Read every value below as a machine-learned estimate of what the stated method would give, not as a calculation or measurement. Some random noise has been added.

Within estimated r²SCAN, the bulk-to-interface segregation energy for a-Al₀.₆Si₀.₄O₁.₇ on Si(001) with S at an interstitial site at the interface (remark: an idealized interface; a learned potential made the glass) comes to -2.07 eV.
Checked the estimated r²SCAN best-site segregation energy (interface minus semiconductor interior) for the B_i defect at the interface that Si(111) forms with Er (hcp) (remark: an idealized interface) and got about -3.6 eV.
For a single B interstitial at an interface site in the IrSi/Si(110) stack (remark: an idealized interface), the segregation energy (negative when the best interface site is more stable than a site inside the semiconductor) expected from estimated r²SCAN is -3.1 eV.
When substitutional Ga on the Si site at the buried interface of ScRu-covered Si(001) (remark: an idealized interface) is treated with estimated r²SCAN, the interfacial dopant segregation energy is -0.7 eV.
The segregation energy (final minus initial energy as the dopant leaves the semiconductor interior for the best interface site) obtained with estimated r²SCAN for an interstitial Nb atom placed at the Sc-on-Si(001) interface (remark: an idealized interface) is about -2.0 eV.
Checked the estimated r²SCAN minimum segregation energy (interface minus semiconductor interior, at the most favourable site) for a substitutional N atom located at the Ge(111)/Pt₂Ge boundary (remark: an idealized interface) and got about -0.7 eV.
For interstitial O at the VIr₃/SiGe(110) interface (remark: an idealized interface), estimated r²SCAN gives the segregation energy (dopant energy at the best interface site minus that inside the semiconductor) as -0.4 eV.
What does estimated r²SCAN give for the bulk-to-interface transfer energy (dopant energy at the best interface site minus that in the semiconductor) of an interface between NiGe and SiGe(001) containing Fe at an interstitial site (remark: an idealized interface)? about -1.8 eV.
The table lists the estimated r²SCAN interface segregation energy for Al at an interstitial site at an interface site in the YIn₃/Si(001) stack (remark: an idealized interface) as -2.76 eV.
